Estimated by a model fitted to DFT

ML-predicted HSE06 run on 3C-SiC, vacancy-assisted La on Si sites (with V_Si) [0] finished: diffusion barrier = 5.81 eV
surrogate HSE06 run on monoclinic HfO2, Sn-on-Hf substitution adjacent to the Li_Hf substitutional defect finished: energy released by the reaction Li_Hf(-3) + Sn_Hf(0) → Li_Hf–Sn_Hf(-3) = 0.17 eV